Estimated by a model fitted to DFT

According to estimated r2SCAN+rVV10, LaMg3 (111) (Fm-3m) grown on CoGa (111) (Pm-3m) has a work of separation per unit area of 3.43 J/m^2.